1. AlGe(010) surface (space group Pbca): ML-r2SCAN ΔE_N* (r2SCAN) -0.39 eV
2. MoS2 monolayer supported on Pt3Sn (111): ML-r2SCAN+rVV10 ideal work of separation (unrelaxed) 0.94 J m-2
3. non-crystalline AlSiON (21.8 at.% Al, 18.6 at.% Si, 38.7 at.% O and 20.8 at.% N): ML-r2SCAN+rVV10 (remark: a learned potential made the glass) energy of formation -2.36 eV per atom
4. Pd3B contact to AlGaAs2 (001): ML-r2SCAN interfacial energy σ 0.42 J m-2
5. non-crystalline Zr-B-Si (23 at.% B and 23 at.% Si, balance Zr): ML-r2SCAN (remark: a learned potential made the glass) energy of formation -0.50 eV per atom
6. stannite Cu2CdSnTe4 (001)/GaSe (0001) [P63/mmc] stack: ML-r2SCAN+rVV10 with HSE06 band edges valence band offset of Cu2CdSnTe4 with respect to GaSe 0.91 eV
7. In2Ti5O11(112) surface (space group P4/nmm): ML-r2SCAN+U+rVV10 E_surf 0.79 J m-2
8. ordered MgSe0.75Te0.25 (space group P-43m), selenium antisite on the magnesium site (SeMg): ML-HSE06 (remark: further charges may be stable) transition level ε(+/0) measured from the VBM 0.75 eV
9. Ho5Ga3 (space group P4/ncc): ML-r2SCAN plasma frequency ωp 1.56 eV
10. Na2SrThTe4(201) surface (space group P2/m): ML-r2SCAN+rVV10 valence band maximum below the vacuum level 4.90 eV
11. LaCa2Ga2Al3 (space group P63/mmc): ML-r2SCAN bulk elastic modulus 56 GPa
12. BaSe (space group Fm-3m), yttrium-on-barium substitution (YBa): an ML model of the study of a defect (r2SCAN, against HSE06's band edges, with one trapped carrier's self-interaction removed) (remark: further charges may be stable) E_form (mid-gap Fermi level, growth conditions favoring the defect) -0.87 eV
13. Ta8Pd(0001) surface (space group P-6m2): ML-r2SCAN E_vac − EF 4.09 eV
14. MgCN2 (space group P63/mmc), phosphorus-on-nitrogen substitution (PN): ML-HSE06 (remark: further charges may be stable) transition level ε(+/0) measured from the VBM 0.80 eV
15. rhombohedral GaF3 (10-14)/orthorhombic Sc2Se3 (001) stack: ML-r2SCAN+rVV10 with HSE06 band edges valence band offset of GaF3 with respect to Sc2Se3 -5.71 eV
16. Si0.625Ge0.3125Sn0.0625/Si0.9375Ge0.0625 (substrate: Si0.25Ge0.75(001)): ML-HSE06 + SOC (remark: this method failed a lab check) valence band offset of Si0.625Ge0.3125Sn0.0625 with respect to Si0.9375Ge0.0625 0.16 eV
17. Sr2HfIrO6 (space group P6mm), vacancy-mediated strontium self-diffusion, path: the easiest: ML-r2SCAN on a learned potential's paths diffusion barrier 2.01 eV
18. NiPtSi2 (space group P21): ML-r2SCAN shear modulus μ 69 GPa
19. K3CdBr5(001) surface (space group I4/mcm), from the bulk band edges: ML-HSE06 valence band maximum below the vacuum level 6.42 eV
20. monolayer PdSe2 on CoSi2(111): ML-r2SCAN+rVV10 ideal work of separation (unrelaxed) 2.07 J m-2
21. hexagonal V2AlC (0001)/hexagonal BeO (10-10) Schottky contact: ML-r2SCAN+rVV10 with HSE06 band edges (remark: this method failed a lab check) Schottky barrier to the conduction band 4.61 eV
22. ordered Sc0.125Al0.875N (space group Cm), iridium-on-nitrogen substitution (IrN): ML-r2SCAN with HSE06 band edges (remark: further charges may be stable) transition level ε(0/−) measured from the VBM 3.31 eV
23. non-crystalline tantalum hafnium scandium oxide (Hf/(Ta+Hf+Sc) = 0.32, Sc/(Ta+Hf+Sc) = 0.04): ML-r2SCAN (remark: a learned potential made the glass) static dielectric constant 18.3
24. Ba3Ga2N4 (space group P212121): ML-r2SCAN effective mass of electrons 0.51 mₑ
25. Zn5NiO6 (space group C2/m): ML-r2SCAN+U predicted bandgap energy 1.78 eV
26. non-crystalline MgAlON (53.1 at.% Mg, 3.4 at.% Al, 14.4 at.% O and 29.2 at.% N): ML-r2SCAN with HSE06's shift (remark: a learned potential made the glass; this method failed a lab check) predicted Tauc gap 2.52 eV
27. Ag2HgSiSeS3 (space group Cm): ML-r2SCAN+rVV10 shear modulus μ 14.6 GPa
28. CaLa2Te4 (space group Cmcm): ML-r2SCAN+rVV10 effective mass of electrons 0.59 mₑ
29. amorphous W58Zr42 oxide: ML-r2SCAN+rVV10 (remark: a learned potential made the glass) Young's modulus 56 GPa
30. CaHfO3/ScAl0.5Y0.5O3 (substrate: SrTiO3(001)): an ML model of a dielectric-dependent hybrid + SOC (remark: this method failed a lab check) conduction band offset of ScAl0.5Y0.5O3 with respect to CaHfO3 0.25 eV
31. U4Pd2S3O15(101) surface (space group Pnnm), from the bulk band edges: ML-r2SCAN+rVV10 valence band maximum below the vacuum level 5.30 eV
32. monolayer phosphorene on PdTe2: ML-r2SCAN+rVV10 with HSE06 band edges (remark: this method failed a lab check) Schottky barrier to the conduction band 0.79 eV